Estimates from a network trained on simulations:

crystal; symmetry; method; valence spin splitting coefficient α [eV Å]
triclinic O12 Pt1 Sn2 Sr4 Ti1; #2; ML-r²SCAN with spin–orbit coupling; 0.0000
monoclinic Cs3 In1 Mg1 Sn3; #6; ML-r²SCAN with spin–orbit coupling; 0.2197
orthorhombic K1 Mn1 O4; #62; ML-r²SCAN with spin–orbit coupling; 0.0000
RbHgRhCl6; P312; ML-r²SCAN with spin–orbit coupling; 0.2054
monoclinic Mg1 Na5 O22 Sc3 Si7; #5; ML-r²SCAN with spin–orbit coupling; 0.0508
BaNiSi2O6; Cmcm; ML-r²SCAN with spin–orbit coupling; 0.0000
monoclinic Ag2 Rb2 S4 Th1; #12; ML-r²SCAN with spin–orbit coupling; 0.0000
CsI; Fm-3m; ML-r²SCAN with spin–orbit coupling; 0.0000
monoclinic ordered Al0.5Ga1.5Au2S3O; #9; ML-r²SCAN with spin–orbit coupling; 0.2510
monoclinic Mg2 P2 Se8 Sr1; #14; ML-r²SCAN with spin–orbit coupling; 0.0000
HgGaPSe; R3m; ML-r²SCAN with spin–orbit coupling; 0.2005
monoclinic Ba1 Be1 F1 O4 P1; #9; ML-r²SCAN with spin–orbit coupling; 0.0972
KBa2NaNb2S8; Pmmn; ML-r²SCAN with spin–orbit coupling; 0.0000
orthorhombic F1 Ga1 S1; #58; ML-r²SCAN with spin–orbit coupling; 0.0000
triclinic Hg2 In2 P1 S1 Se3 Te2; #2; ML-r²SCAN with spin–orbit coupling; 0.0661
TcBTeO8; C2221; ML-r²SCAN with spin–orbit coupling; 0.0621
triclinic C16H11N2ONb; #2; ML-r²SCAN with spin–orbit coupling; 0.0000
tetragonal Au1 I4 Rb5; #139; ML-r²SCAN with spin–orbit coupling; 0.0000
monoclinic Al1 F4 S1 Sm1; #14; ML-r²SCAN with spin–orbit coupling; 0.0000
trigonal C2 In2 Mg1; #164; ML-r²SCAN with spin–orbit coupling; 0.0000
monoclinic Mn2 O7 Sb2; #12; ML-r²SCAN with spin–orbit coupling; 0.0000
NaTlCl2; R-3m; ML-r²SCAN with spin–orbit coupling; 0.0000
orthorhombic Au2 Bi1 Na4 P1; #38; ML-r²SCAN with spin–orbit coupling; 0.1792
monoclinic Ag1 At16 Ba12 Ga1 Ge3; #12; ML-r²SCAN with spin–orbit coupling; 0.0000